Machine-learning estimates, not calculations

monoclinic HfO2 (P21/c), Sr on the Hf site beside Cd in place of one Hf atom by estimated HSE06 (remark: shallow levels aren't counted) → charge transition level (+1/0) below the conduction band minimum 5.3 eV
wurtzite ZnO (P63mc), nearest-neighbor pair of S replacing an O atom and a Ca_Zn substitution by ML-estimated HSE06 (remark: shallow levels aren't counted) → +2/0 level below the conduction band minimum 2.26 eV
monoclinic ZrO2, 1NN complex of B at a site normally held by Zr with substitutional B on the Zr site by surrogate HSE06 (remark: shallow levels aren't counted) → distance of the +2/+1 level below the conduction band 4.23 eV
α-Al2O3 (R-3c), nearest-neighbor pair of a hydrogen interstitial and tin on the aluminum site by ML-estimated HSE06 (remark: shallow levels aren't counted) → 0/-1 thermodynamic level below the CBM 1.63 eV
InGaZnO4 (P2/m), 1NN complex of the F_i defect with Mg occupying one Ga site, an ordered alloy by ML-estimated HSE06 (remark: shallow levels aren't counted) → distance of the 0/-1 level below the conduction band 2.12 eV
cuprite Cu2O, interstitial Cl beside a Cl atom occupying an O site by ML-HSE06 (remark: shallow levels aren't counted) → E_C − ε(+2/+1) 1.86 eV
4H-SiC (P63mc), nearest-neighbour pair of Si at a site normally held by C and a vacancy on the C sublattice by surrogate HSE06 (remark: shallow levels aren't counted) → +2/+1 level below the conduction band minimum 1.65 eV